Surrogate-model predictions

ML-estimated HSE06 predicts that the Y_Hf-O_i complex in monoclinic HfO2 (remark: shallow levels aren't counted) has a transition level above valence band (0/-1) of 1.21 eV.

estimated HSE06 predicts that Re substituting for Ga and Mn substituting for Ga on neighbouring sites in hexagonal GaN has a complex binding energy, Mn_Ga(0) + Re_Ga(+2) → Mn_Ga–Re_Ga(+2) of 0.72 eV.

surrogate HSE06 predicts that a complex of B in place of one C atom and interstitial Cu in 3C-SiC (remark: shallow levels aren't counted) has a location of ε(+1/0) above the valence band edge of 0.31 eV.

ML-r2SCAN predicts that vacancy-mediated Mo_Zr (V_Zr partner) carrying total charge -2 in ZrO2 (tetragonal) has a migration barrier of 3.38 eV.

surrogate HSE06 predicts that Te in place of one O atom beside C replacing an O atom in alpha-Al2O3 (R-3c) has a pair binding energy (C_O(0) + Te_O(0) → C_O–Te_O(0)) of 1.85 eV.

ML-HSE06 gives a complex of strontium substituting for silicon and a silicon vacancy in beta-Si3N4 (P63/m) (remark: shallow levels aren't counted) a -2/-3 level, VBM-referenced of 2.85 eV.

ML-HSE06 gives a nearest-neighbor pair of a Fe_i interstitial and substitutional chlorine on the oxygen sublattice in β-Ga2O3 (C2/m) (remark: shallow levels aren't counted) a +2/+1 level relative to the VBM of 3.25 eV.

surrogate r2SCAN predicts that H(i) in the -1 charge state in InGaAs2 (ordered zinc-blende) has a migration energy of 0.77 eV.

estimated HSE06 gives the Fe_i defect and Fe occupying one Al site on neighbouring sites in wurtzite AlN a binding energy of the -1 complex of 0.75 eV.

ML-HSE06 predicts that a nearest-neighbor pair of Zr at a La site and In at a La site in A-type La2O3 (remark: shallow levels aren't counted) has a transition level below conduction band (-1/-2) of 0.39 eV.

ML-estimated HSE06 gives interstitial Li next to interstitial Ni in B4 ZnO a binding energy (attraction positive) for Li_i(+1) + Ni_i(+2) → Li_i–Ni_i(+3) of -0.92 eV.

estimated HSE06 predicts that interstitial Cl with S at a site normally held by N as its nearest neighbour in BN (F-43m) has a charge-conserving binding energy for S_N(+1) + Cl_i(0) → S_N–Cl_i(+1) of 0.1 eV.